Machine-learning estimates for materials that may not exist

We ran an ML model of a learned potential on a-YSiTiOxNy (Y:Si:Ti = 57:37:6, O:N = 63:37) and found that its mass density is 4.37 g/cm3.
When amorphous As21Te56Se23 is calculated with an ML model of a learned potential, the mass density is 5.23 g/cm3.
We ran an ML model of a learned potential on a-AlSiOxNy (Al:Si = 54:46, O:N = 78:22) and found that its mass density is 2.74 g/cm3.
When amorphous Si74Al17Sc9 oxynitride with 6% N is calculated with an ML model of a learned potential, the mass density is 2.43 g/cm3.
We ran an ML model of a learned potential on a-As₃₉Ge₁₁S₃₈Se₁₂ and found that its mass density is 3.42 g/cm3.
We ran an ML model of a learned potential on amorphous Mg42Si30La28 oxide and found that its mass density is 4.10 g/cm3.
When a-Ge₂₆Se₂₈Te₄₆ is calculated with an ML model of a learned potential, the mass density is 4.83 g/cm3.
We ran an ML model of a learned potential on a-Ga₂Se₉₂Si₆ and found that its mass density is 3.92 g/cm3.
We ran an ML model of a learned potential on a-Ta₀.₆₈Ti₀.₃₂O₂.₃₄ and found that its mass density is 5.78 g/cm3.
We ran an ML model of a learned potential on a-Ge₄S₁₆Se₈₀ and found that its mass density is 3.74 g/cm3.
When a-Ge₅₈Te₄₂ is calculated with an ML model of a learned potential, the mass density is 5.27 g/cm3.
When a-Sc₀.₅Si₀.₃₉La₀.₁₁O₁.₆₉₅ is calculated with an ML model of a learned potential, the mass density is 3.60 g/cm3.
When a-SiAlYTiOxNy (Si:Al:Y:Ti = 41:29:21:9, O:N = 64:36) is calculated with an ML model of a learned potential, the mass density is 3.49 g/cm3.
We ran an ML model of a learned potential on a-La₀.₈Al₀.₁₂Ta₀.₀₈O₁.₅₈ and found that its mass density is 5.93 g/cm3.
We ran an ML model of a learned potential on amorphous Si57Al26Sc17 oxynitride with 36% N and found that its mass density is 2.91 g/cm3.
We ran an ML model of a learned potential on a-Sr₀.₄₅Ta₀.₄₄Si₀.₁₁O₁.₇₇ and found that its mass density is 5.68 g/cm3.